In$_{3}$IrLa$_{9}$Pr$_{3}$Se$_{24}$ in P$\bar{1}$, No. 2, (001) face
functional: ML-r2SCAN+rVV10
E$_{surf}$: 0.71 J/m^2